These calculated values have been blurred a little, so none is exact

According to approximate HSE06, the Si vacancy immediately neighbouring a vacant C site in 4H-SiC (remark: v_Si can rearrange into a lower defect) has an association energy for v_C(0) + v_Si(-1) → v_C–v_Si(-1) of 3.73 eV.
According to approximate HSE06, Ga substituting for Ge next to Ga at a Ge site in germanium (remark: Ga_Ge–Ga_Ge(0) may not be converged) has a neutral binding energy of -0.34 eV.